Machine-learning estimates, not calculations

m-HfO₂, Oᵢ-Y_Hf associate | ML-HSE06 | complex binding energy (neutral pair from neutral constituents, > 0 is attractive): 1.08 eV
4H-SiC, Fe_Si-F_C associate | surrogate HSE06 (remark: shallow levels aren't counted) | E(0/-) - E_VBM: 2.38 eV